Output of a DFT surrogate for possibly hypothetical materials (not calculations)

Lu4Cu4O9(110) slab in P21/m, from the bulk band edges by ML-r2SCAN+U → electron affinity 3.7 eV
LaTi4PC3 in Cm by ML-r2SCAN meta-GGA → highest plasma frequency 2.9 eV
S14H12Cl2Te2 in C2/c by ML-r2SCAN+rVV10 → hole density of states mass 5 m_e
Ti2Co2Pb in P4/mbm by ML-r2SCAN meta-GGA → reflectance (dip in reflectance) 55 %
CaSrCr2O8 in Pnn2 by ML-r2SCAN meta-GGA → electronic polarisability 18 Å³ per formula unit
Sr2Ge4Zn3In in P-4m2 by ML-r2SCAN meta-GGA → permittivity at 633 nm (ε2) 21
Tl3As2Sr in Immm, neutral Sr vacancy by ML-r2SCAN meta-GGA → change of the net moment by a vacancy 0.00 μB
La3Lu5O12 in I212121, at 300 K by ML-r2SCAN meta-GGA → frequency below which heat is carried (50%) 43 cm-1
V12Rh3Zn in Pmmm by ML-r2SCAN meta-GGA → interband ε2 (2 eV) 36
SrY4C6 in Cmcm by ML-r2SCAN meta-GGA → absorption of a small sphere in water (400 to 700 nm) 25 μm²/μm³
LaSc2Co2B2N3 in I4/mmm by ML-r2SCAN meta-GGA → mean sound speed 4.6 km/s
LiSmSi in P-62m by ML-r2SCAN meta-GGA (remark: 4f moments left out) → net moment 0.00 μB per atom